| Compound | Space group | Case | Functional | Result |
|---|---|---|---|---|
| F6NaPtRb | No. 149 | - | ML-DFT-r2SCAN | hole mass 28 m_0 |
| La2O5Se2Ti2 | No. 12 | - | ML-DFT-r2SCAN | hole mass 0.8 m_0 |
| lanthanum orthovanadate | No. 141 | - | ML-r²SCAN+U | hole mass 4 m_0 |
| C14H13NO4 | No. 7 | - | ML-r²SCAN+rVV10 | hole mass 9 m_0 |
| RbSn | No. 140 | carriers: holes | ML-HSE06 with spin-orbit coupling where it matters, averaged at 300 K, over all directions | ⟨mh*⟩ (HSE06) 0.6 m_0 |
| FeO6RaS | No. 5 | - | ML-r²SCAN+U | hole mass 6 m_0 |
| LiSe2Sm | No. 166 | - | ML-DFT-r2SCAN | hole mass 0.8 m_0 |
| Rb4S4Sn | No. 218 | - | ML-r²SCAN+rVV10 | hole mass 9 m_0 |